Sr(OH)2 in bilayer form | ML-r2SCAN+rVV10 (remark: this method failed a lab check) | separation work: 0.48 J/m2
Ba2Ti(AlO3)2 (C2/m), Mg on Ti's site, in the growth that favours it most | ML-r2SCAN with HSE06 band edges (remark: further charges may be stable) | formation energy with the Fermi level at midgap: -0.1 eV
amorphous ZrO2–SiO2 (63 mol% ZrO2, 37 mol% SiO2) | ML-r2SCAN+rVV10 (remark: a learned potential made the glass) | formation energy per atom: -3.4 eV/atom
monoclinic Y2CuGe2 (C2/m, monoclinic) | ML-PBEsol | estimated Eg: 0.0 eV
amorphous SiO2–HfO2 dielectric stack incorporating a layer of Na–Lu–O with cation fractions of 75% Na and 25% Lu | ML-r²SCAN (remark: a learned potential made the glass; this method failed a lab check; the HfO2 is largely crystalline) | ΔVT: -1.34 V
La0.5Bi0.5GaO3/NaSbO3 on LaAl0.5Sc0.5O3(001) | an ML model of a dielectric-dependent hybrid with spin–orbit coupling (remark: this method failed a lab check) | conduction band offset Ec(second layer) − Ec(first layer): -2.2 eV
triclinic Sr3ZrZnIrO9(021) surface (P-1, triclinic) | ML-RPBE | adsorption energy of atomic hydrogen at the GGA-RPBE level: -1.4 eV
GdSbO4 (I41md), (110) surface | ML-r2SCAN+rVV10 | surface energy: 1.4 J/m2
CaDy2B2O8 (I4/m) | ML-G0W0 with spin-orbit coupling (remark: 4f levels left out) | estimated Eg: 6.3 eV
monoclinic Ac2LaPa9N18 (P2_1/c, monoclinic) | ML-HSE06 | estimated Eg: 2.4 eV
CdTe/MgSe0.8125Te0.1875 on InP(001) | ML-HSE06 with spin–orbit coupling (remark: this method failed a lab check) | conduction band offset Ec(second layer) − Ec(first layer): 0.5 eV
La5Sn2 (C2/c), (100) surface | ML-r²SCAN | surface energy: 0.8 J/m2
rhombohedral SbMoW3O12 (R32, rhombohedral) | ML-r2SCAN+U and HSE06 | total (electronic + ionic) dielectric constant: 16
InxGa1−xP (x = 0.8125)/GaAs1−xSbx (x = 0.5) heterojunction, coherently strained to (110)-oriented InP | ML-HSE06 with spin–orbit coupling (remark: this method failed a lab check) | valence band offset Ev(first layer) − Ev(second layer): -0.8 eV
CdxMg1−xS (x = 0.4375)/AlAs1−xPx (x = 0.1875) heterojunction, coherently strained to (001)-oriented GaAs | ML-HSE06 with spin–orbit coupling (remark: this method failed a lab check) | conduction band offset Ec(second layer) − Ec(first layer): 0.3 eV
Ag (001)–LiF (110) (rock salt type) interface | ML-r2SCAN+rVV10 (remark: this method failed a lab check) | work of interfacial separation per unit area: 0.5 J/m2
trigonal TiRh3Zn2 (P-3m1, trigonal) | ML-r2SCAN+rVV10 | enthalpy of formation: -0.7 eV/atom
ScV on amorphous SiO2 | ML-r²SCAN (remark: a learned potential made the glass; this method failed a lab check) | effective work function (EWF): 3.3 eV
Bi2Al4O9 (010) on TiO2 (100) (P4_2/mnm), fit 2 | ML-r2SCAN+rVV10 with HSE06 band edges | valence band offset Ev(film) − Ev(substrate): 0.9 eV
TiS2/ZrSe2 monolayer contact | ML-r2SCAN+rVV10 | work per unit area to rigidly separate the interface: 0.2 J/m2
monoclinic K12O5F2 (C2/m, monoclinic) | ML-r²SCAN | bulk modulus B0: 24 GPa
monoclinic FePdF5 (C2/c, monoclinic) | ML-r2SCAN+U | conduction-band effective mass: 4 m_e
monoclinic VKF5 (C2/c, monoclinic) | ML-r²SCAN (remark: without LO-TO splitting) | highest Γ-point phonon frequency: 695 cm-1
amorphous Sr49Zr31La20 oxynitride with 50% N | ML-r2SCAN+rVV10 (remark: a learned potential made the glass) | mass per unit volume: 5.0 g cm⁻³
Sc4C3 (I-43d), Dy on Sc's site, in the growth that favours it most | ML-r2SCAN with HSE06 band edges (remark: further charges may be stable) | formation energy with the Fermi level at midgap: 0.5 eV
triclinic Os15H11NOS2 (P-1, triclinic) | ML-HSE06 | estimated Eg: 0.0 eV
amorphous (La2O3)0.49(P2O5)0.45(Ga2O3)0.06 | ML-r2SCAN with HSE06's shift (remark: a learned potential made the glass; this method failed a lab check) | estimated band gap energy by the Tauc method: 6.4 eV
amorphous (HfO2)0.589(ZrO2)0.3(Ta2O5)0.111 | ML-r2SCAN with HSE06's shift (remark: a learned potential made the glass; this method failed a lab check) | estimated band gap energy by the Tauc method: 5.0 eV
monoclinic CaAsI (P2_1/m, monoclinic) | ML-r²SCAN | electron-phonon resistivity at 300 K: 69 μΩ-cm
amorphous Al53Si47 oxynitride with 32% N | ML-HSE06 (remark: a learned potential made the glass) | estimated band gap (tail states included): 4.4 eV
Ni (111)/MoSi2N4 monolayer contact | ML-r2SCAN+rVV10 with HSE06 band edges (remark: this method failed a lab check) | Schottky barrier height for electrons: 0.2 eV
tetragonal Sr2BeO4 (P4/nmm, tetragonal) | ML-r²SCAN | electronic part of the relative permittivity at the r²SCAN level: 3.4